# Predictions of a model fitted to DFT for real and hypothetical materials (not simulated directly)

Al6Ca2Cu3Zn8(131) surface in P-1 | ML-r²SCAN | work function: 4.05 eV
barium orthotitanate(100) surface in I4/mmm, from the bulk band edges | ML-r²SCAN | ionisation energy: 4.16 eV
WO2(100) covered by Al(001) | ML-r2SCAN+rVV10 (remark: this method failed a lab check) | work of separation (WoS): 1.83 J m-2
O13Pb3Ru4 in Pmma | ML-GGA-PBEsol | modulus of rigidity: 83 GPa